Estimated by a model fitted to DFT

At the ML-estimated r²SCAN+rVV10 level, hexagonal CuS(0001) covered by rhombohedral As(0001) shows a work of separation per unit area of 1.1 J m⁻².
At the ML-estimated r²SCAN+rVV10 level, tetragonal YSi2(001) covered by anti-ThCr2Si2-type Gd2BiO2(101) shows a work of separation per unit area of 1.1 J m⁻².
At the ML-estimated r²SCAN+rVV10 level, Fm-3m TiN(100) on R-3 Ba2BiSbO6(01-12) (remark: this method failed a lab check: work of separation) shows a work of separation per unit area of 0.9 J m⁻².
At the ML-estimated r²SCAN+rVV10 level, a Ni(001) coating on rutile-structured IrO2(110) (remark: this method has passed no lab check, and failed one on pairs that react) shows an interface separation energy of 3.1 J m⁻².
According to ML-estimated r²SCAN+rVV10, fcc Au(111) covered by cubic ScAl3(100) has a work of separation per unit area of 3 J m⁻².
At the ML-estimated r²SCAN+rVV10 level, R-3c InF3(01-12) on P-4m2 AlGaAs2(100) [zincblende (110)] shows a work of separation per unit area of 1.4 J m⁻².
At the ML-estimated r²SCAN+rVV10 level, I4/mmm TiAl3(112) on Fd-3m NdMg2(111) shows a work of separation per unit area of 2.2 J m⁻².
At the ML-estimated r²SCAN+rVV10 level, P4bm Ba2TiSi2O8(100) on I-42d AgGaS2(110) shows a work of separation per unit area of 0.7 J m⁻².
At the ML-estimated r²SCAN+rVV10 level, Pm-3m MgPd(100) on Pmmn Cu3Al(100) shows a work of separation per unit area of 3.2 J m⁻².
At the ML-estimated r²SCAN+rVV10 level, cubic Cu3Au(100) covered by NiAs-type RhTe(10-10) shows a work of separation per unit area of 1.8 J m⁻².
At the ML-estimated r²SCAN+rVV10 level, MAX-phase Ti2GaN(0001) covered by rhombohedral Bi(0001) shows a work of separation per unit area of 1.7 J m⁻².
At the ML-estimated r²SCAN+rVV10 level, rhombohedral RbLaS2(0001) covered by hexagonal AlB2(10-11) (remark: this method failed a lab check: work of separation) shows a work of separation per unit area of 0.3 J m⁻².